| Formula | Symmetry | Functional | Threshold energy for direct absorption of 1 per micrometer [eV] |
|---|---|---|---|
| triclinic Mg2Sc2Se5 | P1 | ML-r2SCAN+rVV10 shifted to the HSE06 gap | 2.67 |